Estimates, from a fitted model

For each compound: ML-estimated formation enthalpy [eV per atom]; ML-estimated volume per atom [Å³]
Ca2 Cl1 N1 | -1.8 19.09
Bi2Te1.11Se1.89 | -0.24 30.3
Ag3Cu2SbSe6 | -0.15 23.5
Li3FeF6 | -2.9 10.23
P1 Ta2 | -0.76 15.58
RuSb3 (ruthenium antimonide) | -0.23 23.6
K3ZnF5 (potassium zinc fluoride) | -2.9 16.39
PtTm2CoO6 (platinum thulium cobalt oxide) (P2_1/c) | -2.5 11.34
Rb7Pt2Cl15 | -1.6 29.6
FeNb3O9 (iron niobium oxide) | -2.7 11.79
ZnHgO2 | -1.0 13.68
ZnCrO4 (zinc chromium oxide) | -1.7 12.48
intermetallic AlNi2 | -0.49 11.57
PtH (platinum hydride) | 0.09 8.83
Li5Fe3F14 (P4/mnc) | -2.8 10.62
Nd0.9Y0.1CoO2.985 | -2.6 10.80
intermetallic NdTa2 | 0.04 22.5
Br1 S1 Y1 | -2.3 28.7
Ba4Ca3Al2H20 (barium calcium aluminum hydride) | -0.53 13.18
intermetallic K6La3Cu22W4 | 0.12 20.0
Pt3 Sb1 | -0.33 16.34
Ho3Sn2Sb3O14 | -2.5 13.39
AgSc2O6 (silver scandium oxide) | -2.1 11.59
Fe2F5 | -2.5 12.72
Eu1 O8 Rb1 W2 | -2.7 14.01
Sr3Li9N5 | -0.52 14.66
SnFeAg2Se4 (tin iron silver selenide) | -0.31 25.8
intermetallic LiPrIn6Rh | -0.47 22.3
Cs3MgCl5 (cesium magnesium chloride) | -2.3 33.6
Nb2Ge (niobium germanide) | -0.47 16.81
Ge1 S6 Sb2 (Cc) | -0.30 24.8
BiS0.73Se0.27F | -1.3 20.6